Estimates for ideal, clean interfaces

We ran ML-r2SCAN+rVV10 on Pnma Ca2Ge(001) on Fm-3m KF(100) and found that its work of separation is 0.38 J/m².
When the trigonal HfTe2(0001)/cubic RuGe(100) interface is calculated with ML-r2SCAN+rVV10 (remark: this method failed a lab check: work of separation), the work of separation is 0.9 J/m².
When the rhombohedral YOF(0001)/rhombohedral SbI3(0001) interface is calculated with ML-r2SCAN+rVV10, the work of separation is 0.24 J/m².
When Fddd BaAu2P4(001) on I41/amd TiO2(101) is calculated with ML-r2SCAN+rVV10, the work of separation is 0.66 J/m².
We ran ML-r2SCAN+rVV10 on the orthorhombic CaAg(010)/tetragonal Mo2B(211) interface and found that its work of separation is 2.13 J/m².
When the D022 NbGa3(112)/TaN(10-11) [P-6m2] interface is calculated with ML-r2SCAN+rVV10, the work of separation is 3.6 J/m².
We ran ML-r2SCAN+rVV10 on the fcc Ag(111)/monoclinic HfZrO4(102) [ferroelectric hafnia (210)] interface (remark: this method failed a lab check: work of separation) and found that its work of separation is 0.88 J/m².
We ran ML-r2SCAN+rVV10 on the CrB-type NiB(010)/rhombohedral Ni3Se2(10-11) interface and found that its work of separation is 1.89 J/m².
We ran ML-r2SCAN+rVV10 on Ibam Ti6Ge5(010) on Fd-3m LuIr2(100) and found that its work of separation is 3.78 J/m².
We ran ML-r2SCAN+rVV10 on the tetragonal ZrSiS(001)/cubic CsPbBr3(110) interface (remark: this method failed a lab check: work of separation) and found that its work of separation is 0.25 J/m².
When I4/m Nb5Te4(110) on R3c BiAlO3(11-20) is calculated with ML-r2SCAN+rVV10 (remark: this method failed a lab check: work of separation), the work of separation is 1.02 J/m².
We ran ML-r2SCAN+rVV10 on the cubic BaF2(111)/monoclinic PbTi3O7(101) interface and found that its work of separation is 0.5 J/m².